Compound, Space group, System, Theory, Remark, Result
Rh5Mo12Fe11Zn, P-1, -, ML-r2SCAN, -, bulk modulus B 217 GPa
AuTa3C2, P63/mmc, -, ML-r2SCAN, -, formation energy -0.56 eV/atom
ordered Hg0.25Cd0.75Se, P-43m, "Cd vacancy hopping, ion charge: 2, path: the easiest", ML-HSE06 on a learned potential's paths, -, migration barrier 0.96 eV
SrAs2O6, P63/mcm, -, ML-r2SCAN, without LO-TO splitting, top zone-centre optical mode 763 cm-1
LaBi2O4S, P4/mmm, -, ML-r2SCAN, -, plasma energy ħω_p 2.08 eV
glassy GaGe (atomic ratio Ga:Ge = 24:76), -, -, an ML model of a learned potential, -, density 4.85 g/cm^3
Ga5As3Se3, Pmm2, evaluated at temperature T = 300 K, ML-r2SCAN+rVV10, -, κ_lat without phonon-isotope scattering 10.2 W/m-K
Mn3AsPo2, I4/mmm, "As antisite on the Po site (As_Po), under the most favorable growth conditions for the defect", ML-r2SCAN+rVV10 with HSE06 band edges, further charges may be stable, defect formation energy at mid-gap 0.22 eV
(100) Al surface, Pm-3n, -, an ML model of the study of adsorption in HSE06 (starting from r2SCAN's structures), -, adsorption energy E_ads of CO calculated with the HSE06 hybrid functional -0.63 eV
CdTe, F-43m, "Cd vacancy hopping, path: the easiest", ML-r2SCAN+rVV10 on a learned potential's paths, -, migration barrier 0.90 eV
two-layer CoBr3, -, -, ML-r2SCAN+rVV10, this method failed a lab check, work of adhesion (W_ad) 0.224 J/m²
"Ga0.1875In0.8125As/InAs heterostructure, coherently strained to (001)-oriented InP", -, -, ML-HSE06 + spin-orbit coupling, this method failed a lab check, conduction-band edge of InAs above that of In0.8125Ga0.1875As -0.04 eV